Surrogate-model predictions

film of Nb2AlC (0001) on MoP2 (010); ML-predicted r2SCAN+rVV10; work of separation per unit area 3.55 J m⁻²
film of TiTc (110) on ZnSiO3 (110); ML-predicted r2SCAN+rVV10 (remark: this method failed a lab check: work of separation); work of separation per unit area 2.05 J m⁻²
film of V6Si5 (110) on Pd (100); ML-predicted r2SCAN+rVV10; work of separation per unit area 4.63 J m⁻²
P-3m1 BaMg2Bi2(10-11) on I41/amd TbVO4(100); ML-predicted r2SCAN+rVV10; work of separation per unit area 0.8 J m⁻²
film of Nb5Se4 (110) on Nb3B4 (001); ML-predicted r2SCAN+rVV10; work of separation per unit area 2.7 J m⁻²
F-43m CdTe(100) on F-43m TbNiSb(100); ML-predicted r2SCAN+rVV10; work of separation per unit area 1.36 J m⁻²
Be (0001) in contact with calcite-type MgCO3 (10−14); ML-predicted r2SCAN+rVV10 (remark: this method failed a lab check: a work of adhesion's change between two substrates); interface separation energy 0.38 J m⁻²
film of Zr3AlN (021) on Cd (10-11); ML-predicted r2SCAN+rVV10; work of separation per unit area 2.59 J m⁻²
F-43m AlAs(111)A on R3m Sb2TeSe2(0001); ML-predicted r2SCAN+rVV10; work of separation per unit area 0.48 J m⁻²
film of hexagonal NbN (10-12) on Ti (10-10); ML-predicted r2SCAN+rVV10; work of separation per unit area 5.13 J m⁻²
P63/mmc Pt2B(0001) on I4/mmm SrO2(001); ML-predicted r2SCAN+rVV10 (remark: this method failed a lab check: work of separation); work of separation per unit area 0.93 J m⁻²
P63/mcm Hf5Al3N(0001) on P-3m1 Sc2C(0001); ML-predicted r2SCAN+rVV10; work of separation per unit area 2.81 J m⁻²
film of Hf (10-11) on CuInSe2 (103); ML-predicted r2SCAN+rVV10 (remark: this method failed a lab check: work of separation); work of separation per unit area 2.75 J m⁻²
film of AlGaN2 (010) [wurtzite (10-10)] on LaP (100); ML-predicted r2SCAN+rVV10; work of separation per unit area 1.16 J m⁻²
film of ZrAl3 (001) on MnSb (10-10); ML-predicted r2SCAN+rVV10; work of separation per unit area 1.83 J m⁻²
film of TaSi2 (10-11) on PrH2 (111); ML-predicted r2SCAN+rVV10; work of separation per unit area 2.05 J m⁻²
film of TbTe (100) on MgF2 (100); ML-predicted r2SCAN+rVV10 (remark: this method failed a lab check: work of separation); work of separation per unit area 0.51 J m⁻²
film of SrSi6N8 (010) on AlF3 (01-12); ML-predicted r2SCAN+rVV10; work of separation per unit area 1.59 J m⁻²
film of TaNi2 (110) on As2Te3 (001); ML-predicted r2SCAN+rVV10 (remark: this method failed a lab check: work of separation); work of separation per unit area 2.46 J m⁻²
film of Ba2HfS4 (001) on SiC (100) (F-43m); ML-predicted r2SCAN+rVV10; work of separation per unit area 1.64 J m⁻²
film of AgYTe2 (001) on CdUO4 (010); ML-predicted r2SCAN+rVV10; work of separation per unit area 0.84 J m⁻²
film of AuZn (111) on LaCuO3 (01-12); ML-predicted r2SCAN+rVV10; work of separation per unit area 3.52 J m⁻²
film of TmIn3 (110) on PtSi (101); ML-predicted r2SCAN+rVV10; work of separation per unit area 2.41 J m⁻²
Fm-3m CoSi2(111) on Im-3m Ra(110); ML-predicted r2SCAN+rVV10; work of separation per unit area 1.69 J m⁻²
Pmmn Cu3Al(100) on P2/c InNbO4(110); ML-predicted r2SCAN+rVV10 (remark: this method failed a lab check: work of separation); work of separation per unit area 1.38 J m⁻²
film of YB6 (111) on Zr (0001); ML-predicted r2SCAN+rVV10; work of separation per unit area 3.37 J m⁻²
I4/mmm In(001) on Pnma YCuS2(100); ML-predicted r2SCAN+rVV10 (remark: this method failed a lab check: work of separation); work of separation per unit area 0.48 J m⁻²
film of TiIr3 (100) on GaAs (110); ML-predicted r2SCAN+rVV10 (remark: this method failed a lab check: work of separation); work of separation per unit area 3.22 J m⁻²
film of NiSb (0001) on MgAu (111); ML-predicted r2SCAN+rVV10; work of separation per unit area 2.44 J m⁻²
Pm-3m BaSnO3(100) on Pa-3 ZnSe2(100); ML-predicted r2SCAN+rVV10; work of separation per unit area 0.65 J m⁻²
film of SrPd2 (111) on PdCoO2 (01-12); ML-predicted r2SCAN+rVV10; work of separation per unit area 1.95 J m⁻²
Zn (0001) in contact with CuAl2-type Ni2B (112); ML-predicted r2SCAN+rVV10 (remark: this method has passed no lab check, and failed one on pairs that react); interface separation energy 3.11 J m⁻²